Machine-learning estimates, not calculations

{"formula": "P-3m1 CaMg2Bi2(0001) on Fm-3m Cs2PbCl6(111)", "xc": "ML-predicted r²SCAN+rVV10", "ideal work of separation (W_sep) [J/m2]": 1.24}